Surrogate-model predictions

At the ML-r2SCAN+rVV10 level, trigonal SiO₂(101̄1) with a TmAu(110) overlayer (remark: this method failed a lab check: work of separation) shows a work of separation per unit area of 3.05 J/m2.

According to ML-r2SCAN+rVV10, Ba₂ZnN₂(001) with a Ni₃Se₂(101̄1) overlayer (remark: this method failed a lab check: work of separation) has a work of separation per unit area of 0.94 J/m2.

According to ML-r2SCAN+rVV10, RbI(110) with a CuGaTe₂(110) overlayer has a work of separation per unit area of 0.21 J/m2.

At the ML-r2SCAN+rVV10 level, K₂HgO₂(001) with a ZrSi₂(001) overlayer (remark: this method failed a lab check: work of separation) shows a work of separation per unit area of 0.45 J/m2.

At the ML-r2SCAN+rVV10 level, MoC(112̄0) with a TmTl(100) overlayer shows a work of separation per unit area of 3.5 J/m2.

At the ML-r2SCAN+rVV10 level, SrCN₂(112̄0) with a Ta₂C(0001) overlayer (remark: this method failed a lab check: work of separation) shows a work of separation per unit area of 1.18 J/m2.

At the ML-r2SCAN+rVV10 level, MgB₂(101̄0) with a Zr₂Se(010) overlayer shows a work of separation per unit area of 4.84 J/m2.

According to ML-r2SCAN+rVV10, Ti₅Se₄(100) with a Fe₂B(001) overlayer has a work of separation per unit area of 2.11 J/m2.

According to ML-r2SCAN+rVV10, TiH₂(101) with a Ru(101̄0) overlayer has a work of separation per unit area of 4.13 J/m2.

According to ML-r2SCAN+rVV10, Sr₃SiO(010) with a LaPb₃(100) overlayer (remark: this method failed a lab check: work of separation) has a work of separation per unit area of 1.18 J/m2.

According to ML-r2SCAN+rVV10, Mo₂C(111) with a Mo₃Si(100) overlayer has a work of separation per unit area of 4.55 J/m2.

At the ML-r2SCAN+rVV10 level, CuAu(110) with a PtSn₂(111) overlayer shows a work of separation per unit area of 1.83 J/m2.

According to ML-r2SCAN+rVV10, Nb₂₁S₈(100) with a TaO₂(110) overlayer has a work of separation per unit area of 1.76 J/m2.

At the ML-r2SCAN+rVV10 level, Ti₆O(0001) with a V(111) overlayer shows a work of separation per unit area of 4.38 J/m2.

At the ML-r2SCAN+rVV10 level, rutile-structured MgF₂(100) with a Ca(111) overlayer (remark: this method failed a lab check: a work of adhesion's change between two substrates) shows an interface separation energy of 0.49 J/m2.

According to ML-r2SCAN+rVV10, tetragonal BaTiO₃(110) with a NdGa₂(0001) overlayer (remark: this method failed a lab check: work of separation) has a work of separation per unit area of 1.82 J/m2.